Machine-learning estimates, not calculations

{"compound": "Ca2Sn(100) with a Nb3Si2(110) overlayer", "method": "ML-predicted r2SCAN+rVV10", "remark": "this method failed a lab check: work of separation", "work of separation [J/m²]": 1.96}
{"compound": "Zr5Al3C(10-11) with a Fe(110) overlayer", "method": "ML-predicted r2SCAN+rVV10", "work of separation [J/m²]": 3.48}
{"compound": "Bi2GeO5(100) with a Zr2InN(0001) overlayer", "method": "ML-predicted r2SCAN+rVV10", "remark": "this method failed a lab check: work of separation", "work of separation [J/m²]": 4.67}
{"compound": "V-terminated V3Si(001) with a La(111) overlayer", "method": "ML-predicted r2SCAN+rVV10", "remark": "this method has passed no lab check, and failed one on pairs that react", "work of separation [J/m²]": 2.85}
{"compound": "MnS(100) with a CoSn2(101) overlayer", "method": "ML-predicted r2SCAN+rVV10", "remark": "this method failed a lab check: work of separation", "work of separation [J/m²]": 0.63}
{"compound": "Ni2B(101) with a ScAl3(110) overlayer", "method": "ML-predicted r2SCAN+rVV10", "work of separation [J/m²]": 3.85}
{"compound": "LuPd(100) with a Li(100) overlayer", "method": "ML-predicted r2SCAN+rVV10", "work of separation [J/m²]": 2.2}
{"compound": "CoSi2(111) with a TaRu(110) overlayer", "method": "ML-predicted r2SCAN+rVV10", "work of separation [J/m²]": 4.37}
{"compound": "I4/mmm WSi2(001) on I4/mmm Sr4As2O(001)", "method": "ML-predicted r2SCAN+rVV10", "remark": "this method failed a lab check: work of separation", "work of separation [J/m²]": 1.19}
{"compound": "P63/mmc Co(0001) on P4/nmm LaOBr(001)", "method": "ML-predicted r2SCAN+rVV10", "remark": "this method failed a lab check: work of separation", "work of separation [J/m²]": 0.37}
{"compound": "P4/mbm Hf3Ge2(110) on Pnma MoO3(100)", "method": "ML-predicted r2SCAN+rVV10", "remark": "this method failed a lab check: work of separation", "work of separation [J/m²]": 3.02}
{"compound": "Bi(01-15) with a NbPd3(101) overlayer", "method": "ML-predicted r2SCAN+rVV10", "work of separation [J/m²]": 2.54}
{"compound": "KDyS2(0001) with a LaPd3(100) overlayer", "method": "ML-predicted r2SCAN+rVV10", "remark": "this method failed a lab check: work of separation", "work of separation [J/m²]": 0.47}
{"compound": "I4/mmm HfH2(101) on Fm-3m Al(111)", "method": "ML-predicted r2SCAN+rVV10", "work of separation [J/m²]": 2.03}
{"compound": "Co2MnSn(100) with a VB2(10-12) overlayer", "method": "ML-predicted r2SCAN+rVV10", "work of separation [J/m²]": 5.02}
{"compound": "R-3c Zr3O(0001) on Pm-3m VIr3(111)", "method": "ML-predicted r2SCAN+rVV10", "work of separation [J/m²]": 5.43}
{"compound": "V2C(111) with a Li(110) overlayer", "method": "ML-predicted r2SCAN+rVV10", "remark": "this method has passed no lab check, and failed one on pairs that react", "work of separation [J/m²]": 2.16}
{"compound": "SmSF(001) with a GaAs(100) overlayer", "method": "ML-predicted r2SCAN+rVV10", "work of separation [J/m²]": 0.75}
{"compound": "AuSn4(010) with a Ti5Si4(001) overlayer", "method": "ML-predicted r2SCAN+rVV10", "work of separation [J/m²]": 2.15}
{"compound": "RbCl(100) with a CuAu(110) overlayer", "method": "ML-predicted r2SCAN+rVV10", "remark": "this method failed a lab check: work of separation", "work of separation [J/m²]": 0.4}
{"compound": "SnS(100) with a FeCo(110) overlayer", "method": "ML-predicted r2SCAN+rVV10", "remark": "this method failed a lab check: work of separation", "work of separation [J/m²]": 1.69}
{"compound": "BaNiF6(11-20) with an InSe(0001) [P6_3/mmc] overlayer", "method": "ML-predicted r2SCAN+rVV10", "work of separation [J/m²]": 0.25}
{"compound": "Al(110) with a NiAs(10-10) overlayer", "method": "ML-predicted r2SCAN+rVV10", "work of separation [J/m²]": 1.65}
{"compound": "SiS2(010) with a ZrSe3(001) overlayer", "method": "ML-predicted r2SCAN+rVV10", "work of separation [J/m²]": 0.21}
{"compound": "Ga4GeO8(20-1) with a MgBe2N2(0001) overlayer", "method": "ML-predicted r2SCAN+rVV10", "work of separation [J/m²]": 0.92}
{"compound": "ThSe(100) with a V3Si(100) overlayer", "method": "ML-predicted r2SCAN+rVV10", "work of separation [J/m²]": 2.13}
{"compound": "Ge(110) with a CoB(110) overlayer", "method": "ML-predicted r2SCAN+rVV10", "remark": "this method failed a lab check: work of separation", "work of separation [J/m²]": 3.21}
{"compound": "Fd-3m TiW(100) [bcc (100)] on F-43m SiC(111)A", "method": "ML-predicted r2SCAN+rVV10", "remark": "this method failed a lab check: work of separation", "work of separation [J/m²]": 5.24}
{"compound": "Cr(110) on Al2SiO5(001) (andalusite structure)", "method": "ML-predicted r2SCAN+rVV10", "remark": "this method failed a lab check: a work of adhesion's change between two substrates", "work of separation [J/m²]": 1.56}
{"compound": "TlF(100) with a SiO2(100) [P4_12_12] overlayer", "method": "ML-predicted r2SCAN+rVV10", "work of separation [J/m²]": 0.84}
{"compound": "P63/mmc MnAs(10-10) on P63/mmc SrAgP(0001)", "method": "ML-predicted r2SCAN+rVV10", "remark": "this method failed a lab check: work of separation", "work of separation [J/m²]": 0.94}
{"compound": "P42/mnm TiO2(110) on R-3m KDyS2(0001)", "method": "ML-predicted r2SCAN+rVV10", "work of separation [J/m²]": 0.34}